Formula; Space group; System; Functional; Remark; Result
Mo3Re on amorphous Al2O3; -; -; ML-r²SCAN; a learned potential made the glass; ideal work of separation with unrelaxed surfaces 2.36 J m-2
9R-barium rhodate; -; -; ML-r²SCAN; -; heat of formation -1.84 eV/atom
InSe in bilayer form; -; -; ML-r2SCAN+rVV10; this method failed a lab check; work of separation W_sep 0.240 J m-2
Sr9V4Sb2O24; No. 164; neutral Vac_O center, O-rich; ML-r²SCAN; -; E_f 2.33 eV